Within ML-r²SCAN+rVV10, monolayer WSSe (Se side down) on Ta(111) is found to have a unrelaxed work of separation of 1.20 J/m².